Learned estimates of DFT results for possibly hypothetical materials (not first-principles results):

HgAlGeSi4As3 (P-1) / ML-r2SCAN+rVV10 / energy of formation -0.1 eV/atom
La–AlN(000-1) interface / ML-r2SCAN with HSE06 band edges (remark: this method failed a lab check) / electron barrier 2.4 eV
F-43m InAs(110) on P63/mmc Ho(10-11), fit 3 / ML-r2SCAN+rVV10 (remark: this method failed a lab check) / work of separation 2.5 J/m²
Ti5CuSb3 (P63/mcm) / ML-r2SCAN meta-GGA / phonon-limited resistivity at 300 K 56 μΩ cm